Values estimated by a neural network for materials that may not exist (not calculations).

BaSrPd3PtSe6 (space group P-1) by ML-r2SCAN (remark: without LO-TO splitting) -> top optical phonon 257 cm⁻¹
Co alloyed with Mn (T = 600 K) by ML-r2SCAN -> free energy of segregation to grain boundaries -0.3 eV
Ta$_{0.48}$Al$_{0.26}$Bi$_{0.19}$Ti$_{0.07}$O$_{2.015}$ glass by ML-r²SCAN+rVV10 (remark: a learned potential made the glass) -> formation energy -2.8 eV/atom
AlH$_{5}$ (space group P2/m), (001) surface plane by ML-r²SCAN+rVV10 -> ionization potential 6.6 eV
In$_{2}$SeS$_{5}$ (space group P1), S-on-In antisite (S$_{\mathrm{In}}$) by ML-r²SCAN+rVV10 with HSE06 band edges (remark: further charges may be stable) -> transition level above valence band (+1/0) 0.8 eV
AlGaN$_{2}$(0001) contacted by Pd$_{2}$B by ML-r²SCAN with HSE06 band edges (remark: this method failed a lab check) -> electron barrier 2.1 eV
Si$_{3}$Ge(112) [diamond structure (110)] grown on zinc-blende BSb(110) by ML-r²SCAN+rVV10 with HSE06 band edges -> valence offset (film less substrate) -0.1 eV
Pa$_{2}$GaZr$_{3}$Hf$_{3}$ (space group P$\bar{6}$2m) by ML-r2SCAN -> bulk modulus 102 GPa
interface of β-AlGaO$_{3}$ with β-Al$_{1.5}$In$_{0.25}$Ga$_{0.25}$O$_{3}$, pseudomorphic on β-AlGaO$_{3}$(010) by an ML model of a dielectric-dependent hybrid + SOC (remark: this method failed a lab check) -> hole barrier from the first layer into the second 0.2 eV
IrO$_{2}$(100)/AlSb(110) interface by ML-r²SCAN+rVV10 with HSE06 band edges (remark: this method failed a lab check) -> electron barrier 1.2 eV
WSSe monolayer (Se side down) supported on Ni(100) by ML-r²SCAN+rVV10 -> unrelaxed work of separation 1.3 J/m²
AlGaN$_{2}$(000$\bar{1}$) contacted by TiSb$_{2}$ by ML-r2SCAN -> interface energy 0.8 J/m²
Zr2In2GaRu (space group Cm) by ML-r2SCAN (remark: without LO-TO splitting) -> top optical phonon 245 cm⁻¹
quadruple perovskite Fe$_{4}$Cu$_{3}$CdO$_{12}$ by ML-r²SCAN+U -> shear modulus 90 GPa
TcZnTeO$_{6}$ (space group P312) by ML-r²SCAN, quasi-harmonic to first order -> mean linear thermal expansion at 300 K by r2SCAN 8 10⁻⁶/K
HfMo2 on InGaAs2(001) by ML-r2SCAN -> interface energy 0.3 J/m²
Cmc21 K2Se3(110) on Fm-3m Li2Se(111) by ML-r²SCAN+rVV10 (remark: this method failed a lab check) -> work of separation 0.3 J/m²
Ni$_{3}$Nd$_{2}$Si$_{5}$ (space group P4/mnc) by ML-r2SCAN -> energy of formation -0.7 eV per atom
RbCs$_{2}$Sb$_{2}$Br$_{9}$ (space group P1) by ML-HSE06 -> estimated band gap 2.5 eV
SiGe(100) contacted by RuAl by ML-r²SCAN with HSE06 band edges (remark: this method failed a lab check) -> electron barrier 0.8 eV
HgLiCsS$_{2}$ (space group I$\bar{4}$m2) by ML-r²SCAN+rVV10 -> hole mass 1.1 m_e
AlMn$_{3}$Y$_{4}$ (space group Pmmm), (001) surface plane by ML-RPBE -> adsorption energy of H by RPBE -0.7 eV
amorphous SiO2/HfO2 with an oxide layer of 75% Pm and 25% Dy by ML-r2SCAN (remark: a learned potential made the glass; this method failed a lab check; the HfO2 is largely crystalline) -> threshold shift -0.51 V
ZrAl3Po3I7 (space group C2/c) by ML-HSE06 -> electronic permittivity 5.3
ruthenium in hexagonal close-packed cobalt at 600 K by ML-r2SCAN -> free energy of segregation to grain boundaries -0.2 eV
interface of ZnCdTe (Zn fraction 0.3125) with Zn$_{0.25}$Mg$_{0.75}$Se$_{0.0625}$Te$_{0.9375}$, pseudomorphic on CdTe(001) by ML-HSE06 + SOC (remark: this method failed a lab check) -> electron barrier from the first layer into the second 0.6 eV
Sr2Al3Cu4SnGe15 (space group P1) by ML-r2SCAN -> energy of formation -0.1 eV per atom
ZrCuRbSe$_{3}$ (space group Cmcm), 300 K by ML-r2SCAN -> isotopically pure lattice thermal conductivity 1.7 W/(m K)
W$_{2}$Cu$_{4}$Zn$_{5}$Ti$_{6}$ (space group I$\bar{4}$m2) by ML-r2SCAN -> bulk modulus 147 GPa
MoAlB (space group Cmcm), (001) surface by ML-r²SCAN+rVV10 -> work function 4.0 eV
Ag$_{3}$Ga$_{2}$Sc$_{3}$YNaSe$_{10}$ (space group P$\bar{1}$) by ML-r2SCAN (remark: without LO-TO splitting) -> top optical phonon 278 cm⁻¹
Ga$_{3}$TaMg$_{3}$ (space group C2/m) by ML-r2SCAN -> plasma frequency 3.7 eV